Ag5Cu4Mg6Ca24 [C2/m, No. 12]; ML-r²SCAN; hydrostatic bulk modulus: 26 GPa
AlCdNaTe3 [Cm, No. 8]; ML-r2SCAN+rVV10; hydrostatic bulk modulus: 28 GPa